About these data: all values are estimated by a machine-learned model of the named method and are neither calculated nor measured. Some random noise has been added.

Going by surrogate r²SCAN, the segregation energy for an interstitial sodium atom at the interface of SiGe(001) with an overlayer of ScGa2 (relaxed from COD 1523235) (remark: an idealized interface) should be about -1.1 eV.
The surrogate r²SCAN segregation energy (final minus initial energy as the dopant leaves the semiconductor interior for the best interface site) for germanium on the Si sublattice at the buried interface of NbCrN-covered Si(001) (remark: an idealized interface) is -0.1 eV.
The surrogate r²SCAN solute segregation energy (energy with the dopant at its preferred interface site less that with it in the semiconductor) for the Sc/Ge(001) interface with the Bi_Ge substitutional defect (remark: an idealized interface) is -0.58 eV.
Within surrogate r²SCAN, the interface segregation energy (referenced to the dopant inside the semiconductor, negative if the best interface site attracts it) for HfIr3 on Si(001) with substitutional tellurium on the Si site at the interface (remark: an idealized interface) comes to about -1.29 eV.
For an extra silver atom between lattice sites at the plane of contact between TiAl3 (D022) and Si(111) (remark: an idealized interface), the dopant segregation energy at the surrogate r²SCAN level of theory is -2.4 eV.
The value we adopt for the surrogate r²SCAN bulk-to-interface transfer energy (dopant energy at the best interface site minus that in the semiconductor) of tellurium on a host lattice site at the interface of Si(001) with an overlayer of Ta (remark: an idealized interface) is -1.62 eV.
With exchange and correlation described by surrogate r²SCAN, the best-site segregation energy for the In/Si(111) heterointerface hosting the titanium interstitial (remark: an idealized interface) is -0.5 eV.
Evaluating the interface segregation energy for a single chlorine interstitial where Au meets Ge(001) (remark: an idealized interface) with surrogate r²SCAN gives -2.26 eV.
Next is zirconium at an interstitial site at the interface that Si(001) forms with Bi (remark: an idealized interface), where surrogate r²SCAN puts the dopant segregation energy (positive if the dopant prefers the semiconductor interior to every interface site) at -0.6 eV.
Note on the Y3Ge5 (AlB2 type with ordered vacancies)/Si(111) interface with a substitutional tellurium atom (remark: an idealized interface): segregation energy (negative when the best interface site is more stable than a site inside the semiconductor) with surrogate r²SCAN is -1.03 eV.
Next is a substitutional nitrogen atom at an interface site in the YRh/Si(111) stack (remark: an idealized interface), where surrogate r²SCAN puts the energy of segregation (dopant at the optimal interface site minus dopant in the semiconductor) at -2.22 eV.
With the surrogate r²SCAN functional, the segregation energy (minimum dopant energy over interface sites minus its energy within the semiconductor) for a substitutional carbon atom at the Si(110) face beneath a layer of YZn (relaxed from COD 1541248) (remark: an idealized interface) works out to -0.9 eV.
Checked the surrogate r²SCAN best-site segregation energy (interface minus semiconductor interior) for GdSi2 on Si(110) with the As_Si substitutional defect at the interface (remark: an idealized interface) and got -1.32 eV.
